Estimated by a model fitted to DFT

Formula & Space group & Case & Method & Remark & Result \\
\hline
Sc2O3 & - & Ta atom at an interstitial site in the +2 charge state, bixbyite & ML-r2SCAN & - & migration barrier 2.27 eV \\
Al2O3 & - & Br(i), q = +3, θ-phase & surrogate HSE06 & - & diffusion barrier 1.07 eV \\
zinc-blende AlAs & - & mobile interstitial Ar [0] & estimated HSE06 & - & migration barrier 1.1 eV \\
diamond cubic Si & Fd-3m & Be atom at an interstitial site next to a Fe interstitial & ML-estimated HSE06 & shallow levels aren't counted & ε(+1/0) − E_V 0.85 eV \\
monoclinic HfO2 & - & As_Hf substitution paired with yttrium substituting for hafnium & ML-estimated HSE06 & - & energy released by the reaction As_Hf(+1) + Y_Hf(0) → As_Hf–Y_Hf(+1) 0.54 eV \\
wurtzite GaN & - & interstitial fluorine beside titanium in place of one gallium atom & surrogate HSE06 & - & fixed-charge binding energy for Ti_Ga(+1) + F_i(0) → Ti_Ga–F_i(+1) 0.54 eV \\
ZnTe & F-43m & chromium migration by the interstitial mechanism, zinc-blende, charge +2 & ML-predicted HSE06 & - & migration barrier 0.71 eV \\
cubic BN & - & C_N-Ge_B pair & ML-predicted HSE06 & - & binding energy of the pair in charge state 0 1.26 eV \\
monoclinic ZrO2 & P21/c & one Fe atom in an interstitial position as a nearest neighbour of Se on the O sublattice & ML-HSE06 & shallow levels aren't counted & transition level below conduction band (-1/-2) 0.17 eV \\
LaAlO3 & R-3c & interstitially diffusing Ge in charge state +2, rhombohedral & estimated r2SCAN & - & activation energy for migration 1.59 eV \\
Cu2O & Pn-3m & Pt_i, q = +2, cuprite & surrogate r2SCAN & - & migration barrier 1.05 eV \\
GaP & F-43m & tantalum migration by the interstitial mechanism, zinc-blende, charge +2 & estimated r2SCAN & - & energy barrier for diffusion (excluding formation) 1.88 eV \\
HfZrO4 & Pc & F on O's site next to Fe on Hf's site, an ordered alloy & ML-estimated HSE06 & shallow levels aren't counted & transition level above valence band (-3/-5) 5.58 eV \\
Si2N2O & Cmc21 & complex of the F_O substitutional defect and O at a site normally held by N at nearest-neighbour separation & ML-predicted HSE06 & - & binding energy of the pair in charge state 0 1.71 eV \\
bulk 2H-WSe2 & - & I_Se-V_Se complex & ML-estimated HSE06 & - & binding energy for all-neutral constituents 0.9 eV \\
GaSb (gallium antimonide) & No. 216 & vanadium diffusing interstitially, zinc-blende, singly positive & ML-estimated r2SCAN & - & migration barrier 0.77 eV \\